Machine-learning estimates:

amorphous Ge37Sb30Te19Se14 / ML-r2SCAN+rVV10 (remark: a learned potential made the glass) / energy of formation: 0.05 eV/atom
amorphous Ni75Ti13P12 / ML-r²SCAN (remark: a learned potential made the glass) / energy of formation: -0.33 eV/atom
amorphous (Nb2O5)0.379(SiO2)0.4(PbO)0.221 / ML-r2SCAN+rVV10 (remark: a learned potential made the glass) / energy of formation: -2.73 eV/atom
amorphous Sb4Si49Se47 / ML-r2SCAN+rVV10 (remark: a learned potential made the glass) / energy of formation: -0.19 eV/atom